In$_{0.9375}$Ga$_{0.0625}$As$_{0.9375}$P$_{0.0625}$/AlAs$_{0.75}$P$_{0.25}$ heterojunction, coherently strained to (110)-oriented GaAs
functional: ML-HSE06+SOC
remark: this method failed a lab check
electron barrier from the first layer into the second: 0.6 eV

Zn$_{0.5}$Cd$_{0.5}$S/Zn$_{0.0625}$Cd$_{0.9375}$S heterojunction, coherently strained to (001)-oriented Zn$_{0.0625}$Cd$_{0.9375}$S
functional: ML-HSE06+SOC
remark: this method failed a lab check
electron barrier from the first layer into the second: -0.3 eV